We used a machine-learned model to estimate what the named method would give for every value below; these are not calculations or measurements. Some random noise has been added.

With surrogate hybrid DFT (HSE06), the pairing energy (positive means attraction) for neutral defects for a defect pair of a substitutional nitrogen atom and an interstitial chromium atom in silicon (Si) is 1.97 eV.
If you need the binding energy (positive if they attract) (between neutral defects) for Fe on Si's site next to Nb on Si's site in zinc-blende SiGe (F-43m, an ordered alloy), surrogate hybrid DFT (HSE06) gives about 1.5 eV.
Estimated E_b (energy cost of separating the pair) for neutral pair from neutral constituents for a complex of a hydrogen-on-silicon substitution and an arsenic-on-silicon substitution in zinc-blende Si0.5Ge0.5 (F-43m, cubic, long-range-ordered alloy) (surrogate hybrid DFT (HSE06)): 1.55 eV.
Modelling the iron-oxygen pair (Fe_Si–O_Si) in Si with surrogate hybrid DFT (HSE06), one finds that the pair binding energy (isolated defects minus complex) for neutral defects is 1.8 eV.
Our surrogate hybrid DFT (HSE06) estimate of the binding energy of the added interstitial for one B atom in an interstitial position trapped by a complex of one vacancy and two Te on adjoining lattice sites in Si-I (remark: all defects neutral) is 4.0 eV.
The surrogate hybrid DFT (HSE06) value of the Eb (neutral defects, positive = bound) for the Cᵢ-Ru_Si associate in diamond cubic Si (No. 227) is 1.8 eV.
